A fitted model's guesses for known or invented materials (not first-principles results).

Task: estimate the ML-r²SCAN result for orthorhombic Mg5ZrTiFeCo6 [Pmma].
Answer: largest frequency gap in the phonon band structure 5 cm^-1

Task: estimate the ML-r²SCAN result for orthorhombic Y5Pd2Li [Pbam].
Answer: interband part of Im ε(ω) at a photon energy of 1 eV 33.9

Q: What does ML-r²SCAN give for orthorhombic SrCrNiAs2 [Amm2]?
A: The spin polarization ratio at the Fermi level is 72 %.

Task: estimate the ML-r²SCAN result for Y4Ge3S [R-3m].
Answer: Young's modulus 106 GPa